Estimated by a model fitted to DFT

Crystal & Symmetry & System & Method & Remark & Result \\
\hline
HfO2 & Pca21 & Li on Hf's site next to Zr on Hf's site & estimated HSE06 & - & binding energy of the complex formed via Li_Hf(-1) + Zr_Hf(0) → Li_Hf–Zr_Hf(-1) 0.1 eV \\
C-type Sc2O3 & - & P substituting for Sc beside F in place of one O atom & ML-HSE06 & - & energy released by the reaction F_O(+1) + P_Sc(0) → F_O–P_Sc(+1) 0.62 eV \\
rutile SnO2 & - & interstitial Cr atom as a nearest neighbour of the Al-on-Sn substitution & ML-estimated HSE06 & - & equilibrium binding energy at the valence band's top 1.04 eV \\
monoclinic Ga2O3 & - & one Te atom in place of a host O atom as a nearest neighbour of As substituting for Ga & ML-estimated HSE06 & - & binding energy (Fermi level at mid-gap) 0.41 eV \\
β-Si3N4 & - & complex of Cd substituting for Si and the Si vacancy & ML-predicted HSE06 & - & defect-pair binding energy for Cd_Si(-2) + v_Si(-2) → Cd_Si–v_Si(-4) -0.98 eV \\
SiC & P63mc & vanadium migration by the vacancy mechanism, 4H, on Si's site, paired with a vacancy of Si, charge -1 & ML-DFT (r2SCAN) & - & migration barrier 4.45 eV \\
α-Al2O3 & - & single Ni interstitial directly beside N at a site normally held by O & surrogate HSE06 & - & fixed-charge binding energy (q = +1) 1.86 eV \\
hexagonal La2O3 & P-3m1 & complex of gallium substituting for lanthanum and hafnium at a lanthanum site & surrogate HSE06 & shallow levels aren't counted & position of the +2/+1 level above the VBM 0.34 eV \\
alpha-quartz SiO2 & - & P_O-Sr_Si complex & ML-predicted HSE06 & shallow levels aren't counted & 0/-1 level, VBM-referenced 3.83 eV \\
wurtzite GaN & - & complex of O at a N site and a Ga interstitial & estimated HSE06 & shallow levels aren't counted & transition level below conduction band (+2/+1) 0.7 eV \\
baddeleyite (ZrO2) & - & 1NN complex of the Al_Zr substitutional defect with Ba at a site normally held by Zr & surrogate HSE06 & shallow levels aren't counted & 0/-1 level below the conduction band minimum 4.3 eV \\
tetragonal SrTiO3 & - & vacancy-mediated As_O (V_O partner), q = +1 & surrogate HSE06 & - & long-range migration barrier 1.85 eV \\